Values estimated by a neural network for possibly hypothetical materials (not first-principles results)

When YFe₂Bi₅O₁₂ in Pnma is calculated with ML-r²SCAN+U and HSE06, the electronic contribution to the dielectric constant is 5.59. We ran ML-r²SCAN on Tl3Mg2F7 in I4/mmm and found that its electronic contribution to the dielectric constant is 3.21. We ran ML-r²SCAN on SrAl₆Fe₆O₁₉ in I4/mcm and found that its ε_elec from r2SCAN is 4.55. When AgGe₃As₇Se₁₈ in R32 is calculated with ML-r²SCAN, the electronic contribution to the dielectric constant is 11.1. We ran ML-HSE on calcium metatantalate in P3̄1m and found that its electronic contribution to the dielectric constant is 3.71. When Na₆Pb₃P₄O₁₆ in R3m is calculated with ML-r²SCAN, the electronic contribution to the dielectric constant is 3.05. When CaAg₂GeSe₄ in Pmn2₁ is calculated with ML-r²SCAN, the ε_elec from r2SCAN is 6.51. When Tb₂MoWN₆ in Cc is calculated with ML-r²SCANh, the electronic contribution to the dielectric constant is 6.98. We ran ML-HSE on CaGeN₂ in P2₁3 and found that its electronic contribution to the dielectric constant is 4.80. When Ca₂SiGeCl₆F₆ in Pmn2₁ is calculated with ML-HSE, the electronic contribution to the dielectric constant is 2.33. When GdNbSiN₄ in C2/c is calculated with ML-HSE, the electronic contribution to the dielectric constant is 6.43. When Li₂TiBr₆ in P4₂/mnm is calculated with ML-r²SCAN0, the electronic contribution to the dielectric constant is 4.11. We ran ML-HSE on BaNbVFe₂O₉ in Pc and found that its electronic contribution to the dielectric constant is 4.31. We ran ML-r²SCAN on Ca₄ZrBi₄As₂O₁₇ in Pnma and found that its ε_elec from r2SCAN is 4.61. We ran ML-r²SCAN and r²SCAN+rVV10 on Fe15NiP64 in F222 and found that its electronic contribution to the dielectric constant is 18.4. When Na₇NbZn₃As₂O₁₂ in R3 is calculated with ML-r²SCANh, the electronic contribution to the dielectric constant is 3.10. When Rb₄La₃Ag₃Ge₃Te₁₁ in Cc is calculated with ML-HSE, the electronic contribution to the dielectric constant is 7.42. We ran ML-r²SCAN and HSE06 on BaNiV₂O₇ in R3̄ and found that its electronic contribution to the dielectric constant is 3.92. When Mg₂Ga₂Se₄O in P3̄m1 is calculated with ML-HSE, the electronic contribution to the dielectric constant is 5.58. When La4Y12Al15CrO48 in P-1 is calculated with ML-HSE, the electronic contribution to the dielectric constant is 3.82. When LiPbWF₈ in I4̄ is calculated with ML-r²SCAN+U and HSE06, the electronic contribution to the dielectric constant is 2.52. When HgZnSe₂ in Pmn2₁ is calculated with ML-r²SCAN and r²SCAN+rVV10, the electronic contribution to the dielectric constant is 9.1. We ran ML-HSE on Cu₃VTeSe₃ in P31m and found that its electronic contribution to the dielectric constant is 7.75. We ran ML-r²SCAN on KLaTa2O7 in I212121 and found that its ε_elec from r2SCAN is 4.24. When yttrium(III) phosphate in I4₁/amd is calculated with ML-HSE, the electronic contribution to the dielectric constant is 2.98. We ran ML-HSE on BaAlTaO₅ in C2/c and found that its electronic contribution to the dielectric constant is 3.59. We ran ML-r²SCAN on Sr2LaAlO5 in Fmmm and found that its electronic contribution to the dielectric constant is 3.80. When CsNb₃TcBi₃O₁₆ in P2₁2₁2₁ is calculated with ML-r²SCANh, the electronic contribution to the dielectric constant is 4.37. We ran ML-r²SCAN on NaDyO₂ in P2₁/c and found that its ε_elec from r2SCAN is 3.34. When Ca3P14 in P21/c is calculated with ML-HSE, the electronic contribution to the dielectric constant is 7.16. We ran ML-HSE on Ba₄La₂Ga₂GeSe₁₂ in P1̄ and found that its electronic contribution to the dielectric constant is 5.82. We ran ML-r²SCAN on Tl₃Ac₂PuS₆ in P2/c and found that its electronic contribution to the dielectric constant is 6.13.